Predictions of a model fitted to DFT for materials that may not exist.

According to ML-RPBE, the (0 1 0) CuCrTi4Ge5 surface in I222, No. 23 has a ΔE_ads(HCOO) at the RPBE level of -2.15 eV.

According to ML-r²SCAN+rVV10 with HSE06 band edges, the tetragonal NbP(001)/ZnS2H2(0001) (P-3m1) contact (remark: this method failed a lab check) has a barrier height Φ_Bn of 1.14 eV.